## AgAu3Ga in P21/m, No. 11
ML-r2SCAN results
ωp: 6.54 eV

## IrZr3 in P42/mnm, No. 136, (111) slab
ML-r²SCAN+rVV10 results
E_vac − EF: 3.59 eV